Rough figures, taken from calculations and perturbed at random

We ran approximate HSE06 on a complex of a Bi_Si substitution and Bi at a Si site in silicon and found that its neutral binding energy is 0.24 eV.
When substitutional Si on the Al site as a nearest neighbour of the V_La defect in rhombohedral perovskite LaAlO3 is calculated with approximate HSE06, the fixed-charge binding energy for Si_Al(+1) + v_La(-3) → Si_Al–v_La(-2) is 0.41 eV.
We ran approximate HSE06 on Sb substituting for Ge and the Sb-on-Ge substitution side by side in rutile GeO2 and found that its E_B (neutral) is -0.39 eV.
When C on Si's site next to P on Si's site in 4H-SiC is calculated with approximate HSE06, the binding energy evaluated at mid-gap is -0.02 eV.
When the Mg_Hf-H_i complex in HfZrO4 (Pc) (an ordered alloy) is calculated with approximate HSE06, the charge-conserving binding energy for Mg_Hf(-2) + H_i(-1) → Mg_Hf–H_i(-3) is 0.27 eV.
When Sn on Ga's site next to a vacancy of Ga in InGaZnO4 (P2/m) (an ordered alloy) is calculated with approximate HSE06 (remark: the host may rearrange around v_Ga(0); v_Ga can rearrange into a lower defect), the equilibrium binding energy at mid-gap is 0.94 eV.
We ran approximate HSE06 on the Al_La substitutional defect directly beside Sr on the La sublattice in A-type La2O3 and found that its binding energy when E_F lies at mid-gap is 0.14 eV.
When a complex of Mg at a Hf site and a Li interstitial in monoclinic HfO2 is calculated with approximate HSE06 (remark: the host may rearrange around Mg_Hf–Li_i(+1)), the binding energy of the pair in charge state +1 is 0.32 eV.
We ran approximate HSE06 on a V_Zn vacancy beside the Zn vacancy in zinc-blende ZnS (F-43m) (remark: v_Zn–v_Zn(-4) is lower with its parts further apart; v_Zn–v_Zn(-4) may not be converged; v_Zn–v_Zn can rearrange into a lower defect) and found that its binding energy at E_F = the conduction band's bottom is -1.9 eV.
We ran approximate HSE06 on the O_N-H_i complex in wurtzite AlN and found that its binding energy of the pair in charge state +2 is -0.88 eV.
When a complex of Mg on the Sc site and a missing O atom in bixbyite Sc2O3 is calculated with approximate HSE06, the binding energy of the complex formed via Mg_Sc(-1) + v_O(0) → Mg_Sc–v_O(-1) is -0.14 eV.
We ran approximate HSE06 on Mg on Ga's site next to Zn on Ga's site in zinc-blende GaP and found that its defect-pair binding energy for Mg_Ga(-1) + Zn_Ga(-1) → Mg_Ga–Zn_Ga(-2) is -0.32 eV.
When a complex of Mg replacing a C atom and interstitial C in C (Fd-3m) is calculated with approximate HSE06 (remark: Mg_C–C_i(+1) has rearranged away from the named sites), the binding energy for Mg_C(+1) + C_i(0) → Mg_C–C_i(+1) is 6.54 eV.
We ran approximate HSE06 on the nearest-neighbour pair of Sn at a site normally held by Ge and a vacant Si site in SiGe, ordered as zinc blende (the real alloy is random) (remark: Sn_Ge(0) can rearrange into a lower defect) and found that its binding energy at E_F = the conduction band's bottom is 0.99 eV.
We ran approximate HSE06 on fluorine in place of one sulfur atom paired with substitutional oxygen on the sulfur sublattice in bulk 2H-MoS2 and found that its binding energy (positive if they attract) (Fermi level at mid-gap) is 0.51 eV.
We ran approximate HSE06 on the nearest-neighbour pair of the Ti-on-Zr substitution and a vacant Zr site in monoclinic ZrO2 (remark: the host may rearrange around Ti_Zr–v_Zr(-2); Ti_Zr–v_Zr can rearrange into a lower defect; the host may rearrange around v_Zr(-2); v_Zr can rearrange into a lower defect) and found that its fixed-charge binding energy for Ti_Zr(0) + v_Zr(-2) → Ti_Zr–v_Zr(-2) is 0.09 eV.